| Crystal | Space group | Functional | Static dielectric constant |
|---|---|---|---|
| BaAg2GeSe4 | I222 | ML-DFT (r2SCAN) | 12.7 |